Estimates for ideal, clean interfaces

Formula & Theory & Work of separation W$_{sep}$ [J m⁻²] \\
\hline
TaSb$_2$(001)/NbSe$_2$(0001) & ML-estimated r²SCAN+rVV10 & 1.65 \\
AuSn(10$\bar{1}$1)/Re(10$\bar{1}$0) & ML-estimated r²SCAN+rVV10 & 2.82 \\